Estimated by a model fitted to DFT

When rutile-type RuO2(110) deposited on spinel ZnRh2O4(100) is calculated with ML-estimated r2SCAN+rVV10 (remark: this method failed a lab check: work of separation), the work of separation is 1.98 J/m².
When face-centered cubic Pb(110) deposited on rhombohedral RbIO3(11-20) is calculated with ML-estimated r2SCAN+rVV10 (remark: this method failed a lab check: work of separation), the work of separation is 0.38 J/m².
We ran ML-estimated r2SCAN+rVV10 on orthorhombic Sr2In2O5(100) deposited on cubic SrF2(110) and found that its work of separation is 0.91 J/m².
When rhombohedral KErTe2(0001) deposited on trigonal Pr2O3(0001) is calculated with ML-estimated r2SCAN+rVV10, the work of separation is 0.2 J/m².
We ran ML-estimated r2SCAN+rVV10 on tetragonal LaCuOS(001) deposited on tetragonal Cu2HgSiTe4(001) and found that its work of separation is 1 J/m².
We ran ML-estimated r2SCAN+rVV10 on monoclinic ScNbO4(110) deposited on orthorhombic Rh2O3(001) and found that its work of separation is 1.4 J/m².
We ran ML-estimated r2SCAN+rVV10 on tetragonal SrGa4(103) deposited on orthorhombic Zn2SnO4(001) [spinel (100)] (remark: this method failed a lab check: work of separation) and found that its work of separation is 1.52 J/m².
When orthorhombic Nb2C(100) deposited on ferroelectric orthorhombic HfO2(100) is calculated with ML-estimated r2SCAN+rVV10 (remark: this method failed a lab check: work of separation), the work of separation is 2.16 J/m².
We ran ML-estimated r2SCAN+rVV10 on hexagonal Ti2InN(0001) deposited on cubic MgSe(100) (remark: this method failed a lab check: work of separation) and found that its work of separation is 2.01 J/m².
When monoclinic ZrTe3(001) deposited on rhombohedral RbTbS2(10-14) is calculated with ML-estimated r2SCAN+rVV10 (remark: this method failed a lab check: work of separation), the work of separation is 0.32 J/m².
We ran ML-estimated r2SCAN+rVV10 on tetragonal K2MgH4(001) deposited on hexagonal PrBr3(10-10) and found that its work of separation is 0.18 J/m².
We ran ML-estimated r2SCAN+rVV10 on hexagonal Ti2InN(0001) deposited on tetragonal ZnSiAs2(110) (remark: this method failed a lab check: work of separation) and found that its work of separation is 3.22 J/m².
We ran ML-estimated r2SCAN+rVV10 on fcc Cu(100) deposited on cubic perovskite RbCaF3(110) (remark: this method failed a lab check: work of separation) and found that its work of separation is 0.62 J/m².
We ran ML-estimated r2SCAN+rVV10 on Tl(0001) in contact with MnP-type PtSi(111) (remark: this method has passed no lab check, and failed one on pairs that react) and found that its work of separation is 1.44 J/m².
When D03-ordered Fe3Al(110) deposited on hexagonal LaCu2(10-11) is calculated with ML-estimated r2SCAN+rVV10, the work of separation is 2.58 J/m².
When cubic RhSi(100) deposited on monoclinic TaON(11-1) is calculated with ML-estimated r2SCAN+rVV10 (remark: this method failed a lab check: work of separation), the work of separation is 1.59 J/m².
When tetragonal WSi2(101) deposited on monoclinic Cu6Sn5(001) is calculated with ML-estimated r2SCAN+rVV10, the work of separation is 2.26 J/m².
When hexagonal PtSn(10-10) deposited on hexagonal CdS(10-10) is calculated with ML-estimated r2SCAN+rVV10 (remark: this method failed a lab check: work of separation), the work of separation is 0.72 J/m².
When P42/mnm IrO2(101) on Cmc21 Mg2PN3(100) is calculated with ML-estimated r2SCAN+rVV10 (remark: this method failed a lab check: work of separation), the work of separation is 3.01 J/m².
When hexagonal BeO(11-20) deposited on rhombohedral TlBiTe2(10-14) is calculated with ML-estimated r2SCAN+rVV10, the work of separation is 0.37 J/m².
When cubic ZrIr3(111) deposited on trigonal Ta2C(0001) is calculated with ML-estimated r2SCAN+rVV10, the work of separation is 5.91 J/m².
When C49 ZrSi2(021) deposited on face-centered cubic Pd(111) is calculated with ML-estimated r2SCAN+rVV10, the work of separation is 4.25 J/m².
When α-Al(111) deposited on rhombohedral Bi2Se3(0001) is calculated with ML-estimated r2SCAN+rVV10 (remark: this method failed a lab check: work of separation), the work of separation is 0.5 J/m².
When pyrite CuS2(110) deposited on monoclinic Pt5Se4(001) is calculated with ML-estimated r2SCAN+rVV10, the work of separation is 0.73 J/m².